Q: What does ML-r2SCAN with HSE06 band edges give for Si-site Al in Cu2CdSiTe2S2 in #42 (in the growth that favours it most) (remark: further charges may be stable)?
A: The formation energy with the Fermi level at midgap is 0.4 eV.

Task: estimate the ML-r2SCAN+rVV10 result for Ca(111) on Bi2O3(−101) (bismite structure) (remark: this method failed a lab check).
Answer: interfacial work of separation 2.8 J/m^2

Task: estimate the ML-r2SCAN+rVV10 result for a film of TmN(100) on SrO(100) (remark: this method failed a lab check).
Answer: interfacial work of separation 0.7 J/m^2

Q: What does ML-DFT-r2SCAN give for C3H6IN3S2 in #15?
A: The G is 4.7 GPa.

Task: estimate the ML-r2SCAN+rVV10 result for Ca4MgGaGe2B6 in #64.
Answer: E_form -0.4 eV/atom

Q: What does ML-r2SCAN with HSE06 band edges give for O vacancy in Mg4Mo2O9 in C2/c (remark: further charges may be stable)?
A: The (0/-) acceptor level above the valence band is 2.0 eV.

Q: What does ML-r2SCAN+rVV10 with HSE06 band edges give for Si(110) with an AgI(110) overlayer?
A: The valence band discontinuity ΔEv (positive if higher in AgI) is -0.8 eV.

Q: What does ML-r2SCAN+rVV10 give for the NaInI4O12 bilayer (remark: this method failed a lab check)?
A: The work of adhesion is 0.76 J/m^2.

Q: What does ML-PBE0 give for Sr2HfCo4N2O15 in #2?
A: The estimated energy gap is 4.3 eV.

Task: estimate the ML model of the study of a defect (r2SCAN, against HSE06's band edges) result for a H interstitial defect in Ge11CN16 in #6 (remark: further charges may be stable).
Answer: defect formation energy for a midgap Fermi level, minimized over the allowed atomic chemical potentials 0.5 eV

Task: estimate the ML-DFT-r2SCAN result for the YIr2Al3(21-30) surface in #191.
Answer: surface energy γ 1.7 J/m^2

Q: What does ML-DFT-HSE06 give for TiNbVWO10 in C2/m?
A: The ion-clamped dielectric constant is 4.7.

Q: What does ML-DFT-r2SCAN give for the (31-1) surface of BaPt2Si3O9 in C2/c?
A: The ionization potential is 5.6 eV.

Task: estimate the ML-DFT-r2SCAN result for Lu4Mn2Fe3Co6 in #123.
Answer: ωp 3.1 eV

Q: What does ML-r2SCAN on a learned potential's paths give for Mg migration by the vacancy mechanism in Mg2Sn7O16 in R-3 (charge: 2, path: the easiest)?
A: The Em is 2.7 eV.

Task: estimate the ML-r2SCAN and HSE06 result for Ca2AgNbO6 in #12.
Answer: ion-clamped dielectric constant 5.5

Task: estimate the ML-DFT-HSE06 result for monoclinic gadolinium tungstate.
Answer: ion-clamped dielectric constant 3.7

Task: estimate the ML-DFT-HSE06 result for a H interstitial defect in PtO2N2 in #166 (remark: further charges may be stable).
Answer: (0/-) acceptor level above the valence band 2.7 eV

Task: estimate the ML-r2SCAN with HSE06's shift result for amorphous B94Al6 oxide (remark: a learned potential made the glass; this method failed a lab check).
Answer: estimated Tauc gap energy ET 7.9 eV

Q: What does ML-DFT-r2SCAN give for amorphous Si49K35Na16 oxide (remark: a learned potential made the glass)?
A: The DC dielectric constant is 6.3.

Q: What does ML-r2SCAN+D3 give for melt-quenched amorphous Ge22Se46S32 (at.%) (remark: a learned potential made the glass)?
A: The estimated band gap (tail states excluded) is 2.0 eV.

Task: estimate the ML-DFT-r2SCAN result for the LiNiGaAl(331) surface in #216.
Answer: r²SCAN adsorption energy of H -0.5 eV

Task: estimate the ML-DFT-r2SCAN result for Nd2Mo(SO4)2(TeO3)2 in #2 (at 300 K).
Answer: kL (no isotope scattering) 1.2 W/m-K

Task: estimate the ML-DFT-r2SCAN result for amorphous Ta43Co34Bi23 oxide (remark: a learned potential made the glass).
Answer: DC dielectric constant 20